| crystal | symmetry | case | theory | remark | result |
|---|---|---|---|---|---|
| fcc gold | - | single aluminum impurity atom | ML-DFT-r2SCAN | - | heat of solution ΔH_sol from the pure element -0.82 eV |
| SnCrF4 | I41md | - | ML-r2SCAN+U+rVV10 | - | conduction-band effective mass 1.54 m_e |
| amorphous Al40Si39Sc13La8 oxynitride with 39% N | - | - | an ML model of a learned potential | - | mass density 3.39 g cm⁻³ |
| SnGaTe | R-3m | neutral vacancy on the Ga sublattice (VGa), Ga-rich growth conditions | ML-r2SCAN+rVV10 | - | ΔE_f 1.19 eV |
| Au(111)/LaInO3(100) | - | - | ML-r2SCAN+rVV10 with HSE06 band edges | this method failed a lab check | E_c − E_F at the interface 2.03 eV |
| mercury(II) molybdate | P2/c | Er dopant on a Hg site (ErHg) | ML-DFT-HSE06 | further charges may be stable; 4f levels left out | trap level E_t − E_v (+1/0) 2.78 eV |
| P3221 SiO2(10-10) on Ibam Ba2ZnAs2(010) | - | - | ML-r2SCAN+rVV10 with HSE06 band edges | - | VBM of SiO2 relative to Ba2ZnAs2 -4.48 eV |
| AlAs(110)/Se(10-10) junction | - | - | ML-r2SCAN+rVV10 with HSE06 band edges | - | VBM of AlAs relative to Se -0.23 eV |
| Ga(010) on CaMoO4(112) (scheelite structure) | - | - | ML-r2SCAN+rVV10 | this method failed a lab check | W_sep 0.62 J/m² |
| Bi6YLa5 | C2/m | - | ML-r2SCAN+rVV10 | - | estimated E_g 0.00 eV |
| niobium dinitride | Immm | - | ML-DFT-r2SCAN | - | estimated E_g 0.00 eV |
| β-Al1.5In0.5O3/β-Al0.75In0.25GaO3 on β-Al0.25Ga1.75O3(−201) | - | - | an ML model of a dielectric-dependent hybrid+SOC | this method failed a lab check | CBM of β-Al0.75In0.25GaO3 relative to β-Al1.5In0.5O3 -0.46 eV |
| a-As54Sb40S6 | - | - | ML-r2SCAN+D3 | a learned potential made the glass | formation energy 0.03 eV per atom |
| SrPtGe | Pnma | (001) surface | ML-DFT-r2SCAN | - | r2SCAN-calculated hydrogen adsorption energy ΔE_H -0.30 eV |
| Al6Ca2O11 | Pnnm | - | ML-DFT-r2SCAN | - | heat of formation -3.32 eV per atom |
| YNi2P2 | P4/mmm | - | ML-DFT-r2SCAN | - | resistivity ρ at 300 K 17.7 μΩ·cm |
| Zr2TeS3 | P-3m1 | - | ML-HSE06, on the structure from r2SCAN+rVV10 | - | ion-clamped dielectric constant from the HSE06 hybrid functional 9.8 |
| MgCdGe2As4 (121) | I-4 | - | ML-r2SCAN+rVV10 | - | E_surf 0.79 J/m² |
| Pb3Tc2CaO8 | Aem2 | - | ML-DFT-r2SCAN | - | electronic dielectric permittivity ε_el (r2SCAN meta-GGA) 7.81 |
| Ca2In on top of c-BN(001) | - | - | ML-r2SCAN with HSE06 band edges | this method failed a lab check | E_c − E_F at the interface 3.36 eV |
| Pd6Sm4Pr2O21 | Aea2 | - | ML-DFT-r2SCAN | - | B_0 181 GPa |
| Ni5GeW2O15 | P3121 | at 300 K | ML-r2SCAN+U | - | lattice thermal conductivity without isotope scattering 3.23 W m-1 K-1 |
| YNi3 on top of GaN(0001) | - | - | ML-r2SCAN with HSE06 band edges | this method failed a lab check | E_c − E_F at the interface 1.20 eV |
| Al2TeS2 | I41md | neutral vacancy on the S sublattice (VS), S-rich growth conditions | ML-DFT-r2SCAN | - | ΔE_f 3.52 eV |